1. GaP0.375As0.625/Zn0.6875Hg0.3125S heterojunction, pseudomorphic on GaAs(001): ML-HSE06 + spin-orbit coupling (remark: this method failed a lab check) VBM of the first layer relative to the second layer 0.95 eV
2. FeNiRhZn (#216), V_Fe^{0} defect, Fe-rich: ML-r²SCAN formation energy 1.08 eV
3. In0.3125Ga0.6875As0.8125Sb0.1875/In0.25Ga0.75As0.8125Sb0.1875 heterojunction, pseudomorphic on InP(001): ML-HSE06 + spin-orbit coupling (remark: this method failed a lab check) VBM of the first layer relative to the second layer 0.00 eV
4. SrLaMo (Pnma): ML-r²SCAN shear modulus μ 13.5 GPa
5. La6BiAs5 (#12), La_i diffusion, path: the easiest: ML-r2SCAN on a learned potential's paths migration barrier E_m 1.17 eV
6. interface between Ni3Al and a-HfSiO4: ML-r²SCAN (remark: a learned potential made the glass; this method failed a lab check) effective work function (EWF) 4.41 eV
7. K(110) on MgGa2O4(001) (spinel structure): ML-r2SCAN+rVV10 with HSE06 band edges Schottky barrier height for electrons 0.22 eV
8. Ba solute in Rh at 450 K: ML-r²SCAN free energy of grain boundary segregation -2.18 eV
9. SiMg2ThO6 (Cmcm): ML-DD-RSH-CAM with spin-orbit coupling estimated bandgap energy 7.67 eV
10. Ca3MgPt4 (#6): ML-r²SCAN intrinsic resistivity at 300 K 11.3 μΩ cm
11. BiIn2Te4 (#126): ML-r2SCAN+rVV10 CBM effective mass 0.44 mₑ
12. amorphous Ga47Sn30In23 oxide: ML-r2SCAN+rVV10 (remark: a learned potential made the glass) Young's modulus 122 GPa
13. interface between Mo3Tl and a-Al2O3, interfacial oxygen 7 nm⁻²: ML-r²SCAN (remark: a learned potential made the glass) unrelaxed W_sep 1.84 J m⁻²
14. LiGaS2 (#33): ML-r²SCAN static ε_r 7.3
15. BaGa2O4 (#62): ML-r²SCAN (remark: without LO-TO splitting) ω_max(Γ) 661 cm^-1
16. Ge–Si–Sb–Se glass (7 at.% Ge, 39 at.% Si, 4 at.% Sb and 50 at.% Se): ML-r2SCAN+rVV10 (remark: a learned potential made the glass) E_form -0.21 eV/atom